Task: estimate the ML-r2SCAN+U result for Sr₂FeAsO₆ (R3̄).
Answer: hole effective mass 1.28 m_0

Q: What does ML-r2SCAN meta-GGA give for amorphous Al-Si-Y-O (cation ratio Al:Si:Y = 51:45:4) (remark: a learned potential made the glass)?
A: The static relative permittivity εr is 6.31.